Surrogate-model predictions

| formula | functional | remark | work of separation (WoS) [J/m²] |
|---|---|---|---|
| CeO₂(111) with a Ca₃GeO(121) overlayer | ML-estimated r2SCAN+rVV10 | - | 1.4 |
| Cs₂PtCl₆(110) with a β-W(110) overlayer | ML-estimated r2SCAN+rVV10 | this method failed a lab check: work of separation | 1.61 |